Task: estimate the ML-r2SCAN+rVV10 result for Cs2La9Ru6Au [Pmn21].
Answer: lowest plasma frequency 1.29 eV

Task: estimate the ML-r²SCAN result for La2TiAu3Al4 [P-4m2].
Answer: lowest plasma frequency 1.54 eV

Q: What does ML-r²SCAN give for BaLa2V9 [R-3m]?
A: The lowest plasma frequency is 1.54 eV.

Task: estimate the ML-r²SCAN result for CuNiHfS4 [Imma].
Answer: lowest plasma frequency 1.31 eV

Task: estimate the ML-r2SCAN+rVV10 result for Y2TiAs [Cmcm].
Answer: lowest plasma frequency 0.96 eV

Task: estimate the ML-r²SCAN result for Au2TaF3 [R-3m].
Answer: lowest plasma frequency 0.83 eV

Task: estimate the ML-r²SCAN result for LaMnGa2Mo3PRh [P-62m].
Answer: lowest plasma frequency 1.73 eV

Task: estimate the ML-r²SCAN result for Mg3Ru2IrSn3 [P-62m].
Answer: lowest plasma frequency 3.31 eV

Task: estimate the ML-r²SCAN result for Ca4Al10InCu6Pb2 [Pm].
Answer: lowest plasma frequency 2.61 eV

Q: What does ML-r2SCAN+rVV10 give for NiCu6Bi2 [Amm2]?
A: The lowest plasma frequency is 3.78 eV.

Q: What does ML-r²SCAN give for Fe4Ni2Pt [Cmmm]?
A: The lowest plasma frequency is 5.27 eV.

Task: estimate the ML-r2SCAN+rVV10 result for YZrSb2 [R-3m].
Answer: lowest plasma frequency 3.81 eV

Task: estimate the ML-r²SCAN result for Cr5Ag6Zn [Immm].
Answer: lowest plasma frequency 3.04 eV

Task: estimate the ML-r²SCAN result for Hf5Co8Ge5Ir30 [Pca21].
Answer: lowest plasma frequency 1.33 eV

Q: What does ML-r²SCAN give for As5In [C2/m]?
A: The lowest plasma frequency is 1.31 eV.

Task: estimate the ML-r²SCAN result for MnGa2Te4Pd6 [P42/m].
Answer: lowest plasma frequency 2.00 eV

Task: estimate the ML-r²SCAN result for YZr5Ir6 [C2/m].
Answer: lowest plasma frequency 3.22 eV

Task: estimate the ML-r²SCAN result for Mg2AlIrAs2 [Ibam].
Answer: lowest plasma frequency 1.67 eV

Q: What does ML-r²SCAN give for Sr2RhCu3 [Fmmm]?
A: The lowest plasma frequency is 2.91 eV.

Q: What does ML-r²SCAN give for BaSrPd4RuO12 [I4mm]?
A: The lowest plasma frequency is 0.58 eV.

Task: estimate the ML-r²SCAN result for Li2La2Pr4Ga [I4mm].
Answer: lowest plasma frequency 1.54 eV

Q: What does ML-r²SCAN give for Mn11NiTe4Pd21Rh [I4/mmm]?
A: The lowest plasma frequency is 2.12 eV.

Q: What does ML-r2SCAN+rVV10 give for TiIrTe4 [P2/m]?
A: The lowest plasma frequency is 1.18 eV.

Q: What does ML-r²SCAN give for Ba2Au3Sn2 [R-3m]?
A: The lowest plasma frequency is 1.92 eV.